Short answer: ML-estimated coefficient of thermal conductivity of AgSbO$_2$ [Fm-3m, #225] is 2.17 W m⁻¹ K⁻¹.